Machine-learning estimates, not calculations

compound; space group; system; theory; remark; result
3C-SiC; -; N_Si-O_i pair; estimated HSE06; -; complex binding energy, N_Si(+1) + O_i(0) → N_Si–O_i(+1) 1.1 eV
polar orthorhombic HfO2; -; Al on Hf's site next to a vacancy of Hf; ML-HSE06; shallow levels aren't counted; 0/-1 ionization level above the VBM 1.27 eV
monoclinic ZrO2; P21/c; Li_i-Li_i pair; ML-predicted HSE06; shallow levels aren't counted; E(+2/0) − E_VBM 4.78 eV